Machine-learning estimates, not calculations

orthorhombic Pt2Ge3(100)/tetragonal TiAl3(112) was studied in surrogate r2SCAN+rVV10, where its ideal work of separation (W_sep) equals 2.91 J m⁻².
Within surrogate r2SCAN+rVV10, orthorhombic FeAl3Si2(001)/cubic Cs2GeF6(110) (remark: this method failed a lab check: work of separation) is found to have an ideal work of separation (W_sep) of 0.55 J m⁻².
Within surrogate r2SCAN+rVV10, cubic HoTl(110)/tetragonal Zr2Ni(101) is found to have an ideal work of separation (W_sep) of 2.72 J m⁻².
CuAu(101) on SnO(001) (litharge structure) was studied in surrogate r2SCAN+rVV10 (remark: this method failed a lab check: a work of adhesion's change between two substrates), where its separation work equals 1.01 J m⁻².
Within surrogate r2SCAN+rVV10, B2 VTc(111)/tetragonal ZrO2(100) (remark: this method failed a lab check: work of separation) is found to have an ideal work of separation (W_sep) of 2.54 J m⁻².
cubic ZrC(100)/hexagonal CrSb(10-10) was studied in surrogate r2SCAN+rVV10, where its ideal work of separation (W_sep) equals 1.98 J m⁻².
trirutile MgSb2O6(100)/rhombohedral NaInSe2(10-14) was studied in surrogate r2SCAN+rVV10, where its ideal work of separation (W_sep) equals 0.45 J m⁻².
Within surrogate r2SCAN+rVV10, B2 ErMg(110)/orthorhombic Ta5B6(010) is found to have an ideal work of separation (W_sep) of 3.75 J m⁻².
tetragonal Nb3B2(100)/η′-Cu6Sn5(001) was studied in surrogate r2SCAN+rVV10, where its ideal work of separation (W_sep) equals 3.63 J m⁻².
rhombohedral NaRhO2(0001)/hexagonal ZnO(0001)B was studied in surrogate r2SCAN+rVV10, where its ideal work of separation (W_sep) equals 2.07 J m⁻².
C40 TaGe2(10-10)/cubic YSe(100) was studied in surrogate r2SCAN+rVV10, where its ideal work of separation (W_sep) equals 1.83 J m⁻².
Within surrogate r2SCAN+rVV10, hexagonal TlInS2(0001)/trigonal MgBe2N2(0001) is found to have an ideal work of separation (W_sep) of 0.22 J m⁻².
cubic K2O(111)/cubic MgAl2O4(100) was studied in surrogate r2SCAN+rVV10, where its ideal work of separation (W_sep) equals 1.08 J m⁻².
Mo(110) on BeO(10−10) (wurtzite structure) was studied in surrogate r2SCAN+rVV10 (remark: this method failed a lab check: a work of adhesion's change between two substrates), where its separation work equals 1.14 J m⁻².
monoclinic MoO2(100)/hexagonal La10Si8O3(10-10) was studied in surrogate r2SCAN+rVV10, where its ideal work of separation (W_sep) equals 1.89 J m⁻².
Within surrogate r2SCAN+rVV10, hexagonal Ho(10-11)/cubic TiN(100) is found to have an ideal work of separation (W_sep) of 2.28 J m⁻².
Li(110)/HfO2(100) (polar orthorhombic hafnia structure) was studied in surrogate r2SCAN+rVV10 (remark: this method failed a lab check: a work of adhesion's change between two substrates), where its separation work equals 1.56 J m⁻².
cubic Fe3O4(100)/orthorhombic KAuO2(010) was studied in surrogate r2SCAN+rVV10 (remark: this method failed a lab check: work of separation), where its ideal work of separation (W_sep) equals 0.55 J m⁻².
Within surrogate r2SCAN+rVV10, F-43m GaSb(110) on Cmcm BaCu4S3(010) is found to have an ideal work of separation (W_sep) of 0.4 J m⁻².
Within surrogate r2SCAN+rVV10, orthorhombic BaAg2(121)/orthorhombic BaPd(111) is found to have an ideal work of separation (W_sep) of 1.1 J m⁻².
Pt(001) on NaF(001) (rock salt structure) was studied in surrogate r2SCAN+rVV10 (remark: this method failed a lab check: a work of adhesion's change between two substrates), where its separation work equals 0.45 J m⁻².
Within surrogate r2SCAN+rVV10, orthorhombic CoB(110)/rhombohedral LiPb(01-12) is found to have an ideal work of separation (W_sep) of 2.1 J m⁻².
Within surrogate r2SCAN+rVV10, trigonal IrGe4(10-11)/cubic ThN(111) is found to have an ideal work of separation (W_sep) of 3.18 J m⁻².
P6/mmm CoSn(0001) on C2/c CaAl4O7(100) was studied in surrogate r2SCAN+rVV10 (remark: this method failed a lab check: work of separation), where its ideal work of separation (W_sep) equals 0.86 J m⁻².
Within surrogate r2SCAN+rVV10, WC-type MoP(0001)/rock-salt LaBi(100) is found to have an ideal work of separation (W_sep) of 2.43 J m⁻².
cubic ScPd3(100)/β-In2S3(001) was studied in surrogate r2SCAN+rVV10 (remark: this method failed a lab check: work of separation), where its ideal work of separation (W_sep) equals 1.84 J m⁻².
P42/mnm MnO2(110) on Pmmm KAuO2(010) was studied in surrogate r2SCAN+rVV10, where its ideal work of separation (W_sep) equals 0.55 J m⁻².
cubic TaN(100)/orthorhombic ScGe2(010) was studied in surrogate r2SCAN+rVV10, where its ideal work of separation (W_sep) equals 2.67 J m⁻².
Within surrogate r2SCAN+rVV10, cubic PdCu3(100)/tetragonal MnPd(110) is found to have an ideal work of separation (W_sep) of 3.19 J m⁻².
Within surrogate r2SCAN+rVV10, CsCl-type TbZn(111)/cubic BaZrO3(100) (remark: this method failed a lab check: work of separation) is found to have an ideal work of separation (W_sep) of 1.96 J m⁻².
cubic Mo3Si(110)/orthorhombic IrGe(001) was studied in surrogate r2SCAN+rVV10, where its ideal work of separation (W_sep) equals 4.04 J m⁻².
cubic LuRh2(111)/fcc Al(111) was studied in surrogate r2SCAN+rVV10, where its ideal work of separation (W_sep) equals 4.25 J m⁻².